Estimated by a model fitted to DFT

[ML-HSE06] α-quartz SiO2, C_Si-Cu_Si pair: neutral-state association energy = 1.36 eV
[ML-estimated HSE06] β-Ga2O3, one Hf atom in place of a host Ga atom next to a single Si atom replacing Ga: binding energy for E_F pinned at the conduction band's bottom = -0.28 eV
[estimated r2SCAN] bixbyite In2O3, interstitial As, q = +1: migration barrier = 1.24 eV
[ML-HSE06] bulk 2H-MoS2, C on Mo's site next to interstitial Cu: binding energy in the neutral charge state = 1.98 eV
[ML-HSE06] Si-I, 1NN complex of one Ag atom in place of a host Si atom with an extra O atom between lattice sites: fixed-charge binding energy (q = +1) = 0.64 eV
[ML-predicted HSE06] zinc-blende SiC, Sn at a Si site paired with a Cr atom at an interstitial site (remark: shallow levels aren't counted): +3/+2 charge-state transition energy above the VBM = 0.18 eV
[ML-estimated HSE06] diamond, substitutional Sb on the C site in the first coordination shell of a single Al atom replacing C (remark: shallow levels aren't counted): ε(+1/0) above the valence band maximum = 1.77 eV
[surrogate HSE06] MgO (Fm-3m), single In atom replacing Mg and the F-on-O substitution on neighbouring sites: binding energy of the neutral pair = 1.06 eV
[ML-HSE06] HfSiO4 (I41/amd), substitutional Be on the Hf site adjacent to substitutional Mg on the Hf site: pair binding energy at total charge -2 = 0.79 eV
[ML-HSE06] monoclinic HfO2, Li interstitial adjacent to a vacancy left by a missing O atom: binding energy of the +3 complex = -0.17 eV
[estimated HSE06] zinc-blende ZnSe, Cu at a site normally held by Zn and a single Ti atom replacing Zn on neighbouring sites: complex binding energy with E_F at mid-gap = 0.58 eV
[ML-estimated HSE06] crystalline InGaZnO4, with Ga and Zn ordered in rows, nearest-neighbor pair of a Lu atom occupying a Zn site and a Ba atom occupying a Ga site (remark: shallow levels aren't counted): thermodynamic charge transition level (+1/0) from the valence band = 0.87 eV
[surrogate r2SCAN] zircon, ZrSiO4, vacancy-mediated Se_O (V_O partner) with charge 0: rate-limiting migration barrier = 4.12 eV
[ML-estimated HSE06] sinoite (Si2N2O), In on Si's site next to Ti on Si's site: binding energy, neutral complex from neutral partners = 0.28 eV
[ML-estimated HSE06] wurtzite GaN (P63mc), Li at a site normally held by Ga directly beside Si occupying one N site: binding energy with the Fermi level at mid-gap = 1.88 eV
[estimated r2SCAN] anatase TiO2, Mn_Ti–V_Ti pair [-1]: migration enthalpy = 2.38 eV
[ML-HSE06] zincite (ZnO), one La atom in place of a host Zn atom and C at a site normally held by O side by side: binding energy evaluated at mid-gap = 0.11 eV
[ML-estimated HSE06] hexagonal lanthanum oxide (P-3m1, #164), Cl-on-O substitution paired with interstitial vanadium (remark: shallow levels aren't counted): E(3+/2+) - E_VBM = 3.1 eV
[ML-HSE06] rhombohedral LaAlO3 (R-3c), Y_Al substitution beside substitutional tantalum on the aluminum sublattice: binding energy of the pair in charge state 0 = 0.2 eV
[ML-HSE06] h-BN (P63/mmc), substitutional S on the N site immediately neighbouring Mn at a site normally held by B (remark: shallow levels aren't counted): CBM-referenced depth of ε(+1/0) = 3.7 eV
[ML-HSE06] Sc2O3 (Ia-3), F_O with a neighbouring V_O carrying total charge +1, bixbyite: migration barrier = 2.41 eV
[estimated HSE06] 3C-GaP, vacant Ga site next to Ti at a site normally held by Ga (remark: shallow levels aren't counted): (-2/-3) level measured from the valence band maximum = 1.86 eV
[ML-predicted HSE06] HfZrO4 (Pc), B_Hf-Sc_Zr complex, an ordered alloy (remark: shallow levels aren't counted): E(-2/-3) − E_VBM = 5.37 eV
[ML-predicted HSE06] zinc-blende CdTe, empty Te lattice site in the first coordination shell of I occupying one Te site: binding energy with the Fermi level at mid-gap = -0.44 eV